| Compound | Space group | Functional | Vacuum work function [eV] |
|---|---|---|---|
| PaPd2Sn (1 0 0) surface | Fm-3m, no. 225 | ML-r2SCAN | 4.16 |